Values estimated by a neural network for real and hypothetical materials (not calculations).

ML-r²SCAN+rVV10 gives amorphous Ge29.1Ba6.4O64.5 (remark: a learned potential made the glass) an elastic modulus of 52 GPa. ML-r²SCAN+rVV10 gives amorphous In13.6Si13.3W5.5Ga1.7O65.9 (remark: a learned potential made the glass) an elastic modulus of 71 GPa. ML-r2SCAN gives amorphous LaZrNbB (atomic ratio La:Zr:Nb:B = 48:35:6:11) (remark: a learned potential made the glass; the modulus is about 15% above a fully relaxed glass's) an elastic modulus of 37 GPa. ML-r²SCAN+rVV10 gives amorphous Ba55Ti30Y15 oxide (remark: a learned potential made the glass) an elastic modulus of 55 GPa. ML-r²SCAN+rVV10 gives amorphous SnTeSe (atomic ratio Sn:Te:Se = 23:46:31) (remark: a learned potential made the glass) an elastic modulus of 21 GPa. ML-r²SCAN+rVV10 gives amorphous GeSbSe (atomic ratio Ge:Sb:Se = 31:32:37) (remark: a learned potential made the glass) an elastic modulus of 30 GPa. ML-r2SCAN gives amorphous NbMoN (atomic ratio Nb:Mo:N = 67:6:27) (remark: a learned potential made the glass; the modulus is about 15% above a fully relaxed glass's) an elastic modulus of 190 GPa. ML-r²SCAN+rVV10 gives amorphous Si51B27Al22 oxide (remark: a learned potential made the glass) an elastic modulus of 59 GPa.